Please note that all values here are machine-learned estimates of the indicated method's results, not actual calculations or measurements. Some random noise has been added.

Entry for a single As2BV defect in silicon: ML-HSE06 total neutral-cluster binding energy = 3.7 eV.
With the ML-HSE06 functional, the complex binding energy (sum of the two neutral formation energies minus that of the neutral pair) for the Fe-on-Ge substitution immediately neighbouring Br on the Ge sublattice in Ge (Fd-3m) works out to 1.4 eV.
When a single Sr atom replacing Ge directly beside an interstitial C atom in SiGe, ordered as zinc blende (the real alloy is random) is treated with ML-HSE06, the binding energy (neutral pair relative to its separate neutral parts, positive if bound) is 1.6 eV.
System: the Pt_i defect as a nearest neighbour of an extra Pd atom between lattice sites in zinc-blende BAs (remark: all defects neutral); functional: ML-HSE06; defect-defect binding energy: 1.66 eV.
For a system consisting of Au(111) bonded to Nb-ended NbB2(0001) (aluminium diboride structure) with F impurities at 7.0e14 cm⁻² in between (remark: this method has passed no lab check, and failed one on pairs that react), the ML-r2SCAN+rVV10 interfacial work of separation is about 1.9 J/m².
In the case of an interface holding C at 1/2 monolayer coverage between Ru(0001) and ε-TaN-type TaN(11-20) (remark: not checked against measurements), the relaxed film-substrate work of separation from ML-r2SCAN is 1.9 J/m².
Using ML-r2SCAN, we find that the solute segregation energy (energy with the dopant at its preferred interface site less that with it in the semiconductor) for Se occupying one Si site at an interface site in the Hf2Cu/Si(110) stack (remark: an idealized interface) is about -1.7 eV.
For a system consisting of the Mo(110)/CrB-type NbB(010) boundary decorated with 10.8 F atoms per square nanometre (remark: not checked against measurements), the ML-r2SCAN relaxed work of separation is 0.9 J/m².
For a single Mo interstitial at the junction of Au and Ge(001) (remark: an idealized interface), ML-r2SCAN gives the dopant segregation energy as -2.4 eV.
The short answer is that the ML-HSE06 binding energy (neutral pair relative to its separate neutral parts, positive if bound) for a pair of adjacent defects in ZnO comprising one Fe atom in place of a host Zn atom and O at an interstitial site is 2.41 eV.
We consider the Ga-on-Ge substitution where Ni2Si (Co2Si type) meets Ge(111) (remark: an idealized interface), for which the ML-r2SCAN segregation energy (final minus initial energy as the dopant leaves the semiconductor interior for the best interface site) is -0.6 eV.
Method: ML-r2SCAN; property: interface segregation energy (lowest-energy interface site minus semiconductor bulk site); structure: an interstitial Co atom at the interface that Si(110) forms with PdCu3 (remark: an idealized interface); value: about -1.8 eV.
When a layer of Sn(100) on a substrate of MoB2(10-14) (rhombohedral MoB2 structure) with an amount of Mg equivalent to 1.30 ML sandwiched between them (remark: this method has passed no lab check, and failed one on pairs that react) is treated with ML-r2SCAN+rVV10, the separation energy per unit area (after relaxation, impurity kept on the side that minimizes the energy) is 2.0 J/m2.
Within the ML-HSE06 approximation, the neutral complex binding energy for a single Br atom replacing Se paired with one Sc atom in place of a host W atom at nearest-neighbour distance in monolayer WSe2 takes the value 2.29 eV.
